Machine-learning estimates, not calculations

hexagonal Ti₂InN(0001)/hexagonal V₂GaC(0001) junction; ML-r2SCAN+rVV10; work of interfacial separation: 5.87 J m⁻²
tetragonal WSi₂(110)/hexagonal K₃Sb(0001) junction; ML-r2SCAN+rVV10 (remark: this method failed a lab check: work of separation); work of interfacial separation: 0.83 J m⁻²
R-3 MgPdF6(01-12) on R-3m Ca2PI(0001); ML-r2SCAN+rVV10; work of interfacial separation: 0.48 J m⁻²
cubic CdS(111)A/trigonal Ge₂As₂Te₅(0001) junction; ML-r2SCAN+rVV10; work of interfacial separation: 0.32 J m⁻²